Estimates for ideal, clean interfaces

{"compound": "film of Y(0001) on Nb2O5(111)", "method": "surrogate r2SCAN+rVV10", "remark": "this method failed a lab check: a work of adhesion's change between two substrates", "work of separation [J/m²]": 3.78}
{"compound": "film of TiAl(101) on LaPd3(100)", "method": "surrogate r2SCAN+rVV10", "work of separation [J/m²]": 3.95}
{"compound": "film of PtCoO2(0001) on LaZn5(0001)", "method": "surrogate r2SCAN+rVV10", "work of separation [J/m²]": 5.01}
{"compound": "film of MgPd(111) on ScAl3(111)", "method": "surrogate r2SCAN+rVV10", "work of separation [J/m²]": 2.88}
{"compound": "film of CsS(011) on rhombohedral BaTiO3(11-20)", "method": "surrogate r2SCAN+rVV10", "work of separation [J/m²]": 0.46}
{"compound": "film of tetragonal ZrO2(100) on HfS3(001)", "method": "surrogate r2SCAN+rVV10", "work of separation [J/m²]": 0.62}
{"compound": "film of CrO2(110) on Ti2O(10-10)", "method": "surrogate r2SCAN+rVV10", "work of separation [J/m²]": 5.29}
{"compound": "film of HfTe2(0001) on Mn5Ge3(10-10)", "method": "surrogate r2SCAN+rVV10", "work of separation [J/m²]": 0.65}
{"compound": "film of Ti2O3(01-12) on ZrB12(110)", "method": "surrogate r2SCAN+rVV10", "work of separation [J/m²]": 2.98}
{"compound": "Pnma Cr3C2(001) on Pm-3m BaMoO3(100)", "method": "surrogate r2SCAN+rVV10", "work of separation [J/m²]": 3.9}
{"compound": "Fm-3m MnSe(100) on R-3m Bi2Te2Se(0001)", "method": "surrogate r2SCAN+rVV10", "work of separation [J/m²]": 0.39}
{"compound": "film of Ru(0001) on HfSiO4(101)", "method": "surrogate r2SCAN+rVV10", "remark": "this method failed a lab check: a work of adhesion's change between two substrates", "work of separation [J/m²]": 1.38}
{"compound": "film of Ru2B3(10-10) on Ni(110)", "method": "surrogate r2SCAN+rVV10", "work of separation [J/m²]": 4.15}
{"compound": "film of Nb(110) on CeO2(110)", "method": "surrogate r2SCAN+rVV10", "remark": "this method failed a lab check: a work of adhesion's change between two substrates", "work of separation [J/m²]": 2.81}
{"compound": "Pm-3m HfIr3(111) on Cmcm BaPdS2(110)", "method": "surrogate r2SCAN+rVV10", "remark": "this method failed a lab check: work of separation", "work of separation [J/m²]": 1.99}
{"compound": "film of ZnCl2(100) on SrSi6N8(110)", "method": "surrogate r2SCAN+rVV10", "work of separation [J/m²]": 1.78}
{"compound": "Pm-3m YbPd(111) on Pm-3m Ni3Si(111)", "method": "surrogate r2SCAN+rVV10", "work of separation [J/m²]": 3.23}
{"compound": "film of B6As(10-11) on Ba2BiSbO6(11-20)", "method": "surrogate r2SCAN+rVV10", "work of separation [J/m²]": 2.59}
{"compound": "P-43n Ag3PO4(110) on Pm-3m UO3(110)", "method": "surrogate r2SCAN+rVV10", "work of separation [J/m²]": 0.82}
{"compound": "film of W5Si3(100) on LiC(101)", "method": "surrogate r2SCAN+rVV10", "remark": "this method failed a lab check: work of separation", "work of separation [J/m²]": 1.46}
{"compound": "film of BaSe(100) on rhombohedral GeTe(11-20)", "method": "surrogate r2SCAN+rVV10", "work of separation [J/m²]": 0.42}
{"compound": "film of Ca3Ti2O7(100) on orthorhombic BaTiO3(100)", "method": "surrogate r2SCAN+rVV10", "work of separation [J/m²]": 2.76}
{"compound": "P63/mmc NiAs(10-11) on Pm-3m NbO(100)", "method": "surrogate r2SCAN+rVV10", "work of separation [J/m²]": 3.37}
{"compound": "film of Ti(10-10) on HfB2(10-11)", "method": "surrogate r2SCAN+rVV10", "work of separation [J/m²]": 4.87}
{"compound": "film of Tc(0001) on Ir3Si(101)", "method": "surrogate r2SCAN+rVV10", "work of separation [J/m²]": 5.48}
{"compound": "film of ScPtSb(110) on BPO4(100)", "method": "surrogate r2SCAN+rVV10", "work of separation [J/m²]": 1.03}
{"compound": "film of K2O(111) on AlP(111)B", "method": "surrogate r2SCAN+rVV10", "work of separation [J/m²]": 0.46}
{"compound": "film of W2C(010) on WSi2(110)", "method": "surrogate r2SCAN+rVV10", "work of separation [J/m²]": 4.79}
{"compound": "film of Li2ZrF6(10-10) on CsS(010)", "method": "surrogate r2SCAN+rVV10", "work of separation [J/m²]": 0.31}
{"compound": "film of CaSe(100) on BiF3(100)", "method": "surrogate r2SCAN+rVV10", "work of separation [J/m²]": 0.83}
{"compound": "film of SrPd2(100) on Mo3Si(100)", "method": "surrogate r2SCAN+rVV10", "work of separation [J/m²]": 2.93}
{"compound": "film of La2SiO5(100) on SrH2(100)", "method": "surrogate r2SCAN+rVV10", "work of separation [J/m²]": 0.96}